Estimated by a model fitted to DFT

ML-predicted HSE06 predicts that a nearest-neighbor As(O)–La(Hf) pair in m-HfO2 has an association energy (As(O)^{5+} + La(Hf)^{1-} → (As(O)-La(Hf))^{4+}, isolated defects minus complex) of 1.66 eV.

ML-HSE06 gives a nearest-neighbor O(C)–Sc(Si) pair in 4H-SiC (P63mc) an association energy (neutral pair from neutral constituents, isolated defects minus complex) of 3.86 eV.